Rough figures, taken from calculations and perturbed at random

Q: What does approximate DFT-HSE06 give for the Pt_Si–Na_i complex in silicon?
A: The (0/-1) acceptor level above the valence band is 0.8 eV.

Q: What does approximate DFT-HSE06 give for the La_Hf–Cu_i complex in monoclinic hafnia?
A: The (+1/0) donor level above the valence band is 2.44 eV.

Q: What does approximate DFT-HSE06 give for the Cl_C–Si_C complex in 4H-silicon carbide?
A: The pairing energy (neutral pair from neutral constituents, > 0 is attractive) is -0.63 eV.

Q: What does approximate DFT-HSE06 give for the H_i–H_i complex in magnesia?
A: The pairing energy (EF at the CBM, > 0 is attractive) is 0.02 eV.

Q: What does approximate DFT-HSE06 give for Sr on Hf's site next to Ta on Hf's site in HfZrO4 in Pc (an ordered alloy) (remark: the host may rearrange around Sr_Hf–Ta_Hf(+2); the host may rearrange around Sr_Hf–Ta_Hf(+1))?
A: The (+2/+1) double donor level above the valence band is 0.51 eV.

Q: What does approximate DFT-r2SCAN give for Co_i migration in gallium(III) arsenide (q=+1, unpaired electrons: 2) (remark: The search reached its limit of time before it had tried every likely hop, so a lower path is likelier than usual)?
A: The 3D migration energy barrier Em is 0 eV.

Q: What does approximate DFT-HSE06 give for the point defect B_Si in α-quartz silicon dioxide in #154?
A: The (+1/0) donor level above the valence band is -0.17 eV.

Task: estimate the approximate DFT-HSE06 result for N on O's site next to Zr on In's site in bixbyite In2O3 in Ia-3 (remark: N_O–Zr_In(+3) has rearranged away from the named sites).
Answer: (+3/+2) triple donor level above the valence band 0.9 eV